Neural-network predictions for materials that may not exist (not first-principles results):

When P4/nmm SnO(001) on I4/m Ga2Te5(101) is calculated with ML-r²SCAN+rVV10 with HSE06 band edges, the ΔEv (SnO relative to Ga2Te5) is 0.7 eV.
We ran ML-DFT-r2SCAN on a neutral O vacancy in Ba4LaTiNb3O15 in P3m1 (O-rich) and found that its E_form is 5.6 eV.